Estimated by a model fitted to DFT

Task: estimate the ML-HSE06 result for Be substituting for Si paired with the Ga_Si substitutional defect at nearest-neighbour distance in β-Si3N4.
Answer: pair binding energy (Be_Si(-1) + Ga_Si(-1) → Be_Si–Ga_Si(-2)) -0.32 eV

Task: estimate the surrogate HSE06 result for W on the Ce sublattice immediately neighbouring an interstitial Cu atom in cubic CeO2.
Answer: binding energy of the complex formed via W_Ce(0) + Cu_i(0) → W_Ce–Cu_i(0) 1.11 eV

Task: estimate the ML-estimated HSE06 result for a nearest-neighbor pair of a Ni interstitial and substitutional Mo on the Ti sublattice in rutile TiO2 (remark: shallow levels aren't counted).
Answer: +2/+1 ionization level above the VBM 2.66 eV

Q: What does estimated HSE06 give for a complex of phosphorus substituting for oxygen and selenium replacing an oxygen atom in β-Ga2O3 (remark: shallow levels aren't counted)?
A: The ε(+5/+3) referenced to the valence band edge is 1.14 eV.

Q: What does surrogate HSE06 give for the nearest-neighbour configuration of one H atom in an interstitial position and Cd on the Zr sublattice in HfZrO4 (Pc) (an ordered alloy) (remark: shallow levels aren't counted)?
A: The thermodynamic charge transition level (-1/-3) from the valence band is 4.34 eV.

Task: estimate the ML-predicted HSE06 result for the Cu interstitial as a nearest neighbour of N on the O sublattice in theta-Al2O3.
Answer: defect-pair binding energy for N_O(-1) + Cu_i(-1) → N_O–Cu_i(-2) 0.16 eV

Task: estimate the ML-predicted HSE06 result for the Hf_Mo-Mg_Mo pair in molybdenite (MoS2) (P63/mmc) (remark: shallow levels aren't counted).
Answer: energy of the 0/-1 transition below the conduction band bottom 1.4 eV

Task: estimate the ML-estimated r2SCAN result for mobile interstitial Hf, q = +2 in Y2O3 (bixbyite).
Answer: migration barrier 2.01 eV